InGa2AlO6 in P21/m by ML-r2SCAN and PBEsol => electronic permittivity 3.98
C7H11N3O in P21/m, (10-1) surface, from the bulk band edges by ML-r2SCAN+rVV10 => ionization energy 5.44 eV
Cu3Au(111) on top of 6H SiC(0001)B by ML-r2SCAN+rVV10 with HSE06 band edges (remark: this method failed a lab check) => electron barrier 1.34 eV
RhPdInSn in F-43m, (110) surface by ML-r²SCAN => work function 4.61 eV
amorphous As38Ta52Se10 by ML-r²SCAN (remark: a learned potential made the glass) => static dielectric constant 18.6
Sc2SiGe3Ir2Rh2 in I-4m2 by ML-r²SCAN => estimated band gap 0.00 eV
Ni2Mo(CN)8 in I-4 by ML-r²SCAN => static permittivity 3.98
NiO(100)/trigonal SiO2(01-11) by ML-r2SCAN+rVV10 with HSE06 band edges => valence offset (film less substrate) 2.16 eV
MgP4Te in Pc by ML-r2SCAN and r2SCAN+rVV10 => static permittivity 10.4
junction between GaSb0.75As0.25 and InAs, pseudomorphic on AlAs0.5P0.5(110) by ML-HSE06+SOC (remark: this method failed a lab check) => electron barrier from the first layer into the second -0.54 eV
Ti15Al6Fe5Ge4N5 in Fd-3m by ML-r²SCAN => bulk modulus 168 GPa
Bi55In8S28Se9 glass by ML-r2SCAN+rVV10 (remark: a learned potential made the glass) => formation energy -0.19 eV/atom